Estimates, from a fitted model

For each compound: ML-estimated relative permittivity; ML-estimated melting point [kelvin]; ML-estimated formation energy [eV/atom]; ML-estimated bulk modulus B [GPa]
LiGeRhO4: 9.3 1512 -1.7 131
SrCu3Br8: 6.6 678 -1.0 15.8
P-421m Ba2MgSi2S7: 8.7 1398 -1.6 42.8
K2BeIF9: 5.6 569 -2.6 16.8
ZnHf3O7: 16.6 2248 -3.5 191
Co(HS)2: 8.0 802 -0.34 28.7
AsO2F: 7.3 566 -1.6 28.2
In0.25Sc0.75Mn2TaO6: 23.6 1918 -2.8 166
Ca4NdAl3O10: 12.8 1970 -3.5 123
Fm-3m Ba2HoNbCe0.0135Pr0.0045O6.036: 40.5 2709 -3.4 147
Ba3LaSb3O12: 16.6 1857 -2.6 117
InKMoO8W: 7.2 1223 -2.1 30.6
Ca0.89Sr0.11MnO3: 38.8 1939 -2.6 179
Rh2(SeO4)3: 7.1 949 -0.75 59
Li2Cr2S7: 11.4 965 -0.9 37.3
Cs3AsS3: 7.8 892 -1.2 14.9
KGdO2: 12.6 2126 -3.0 80
PbSn0.3Ti0.7O3: 408 1372 -2.2 88
CeTiO4: 28.2 2086 -3.5 190
K2PtF4: 5.4 889 -2.3 28.0
LiScGeS4: 12.2 1201 -1.3 47.8
AgAlMoWO8: 11.3 1208 -2.1 91
Cmce Cl0.92O0.08: 3.48 191 -0.17 6.8
TbZrNbO6: 25.6 2211 -3.5 158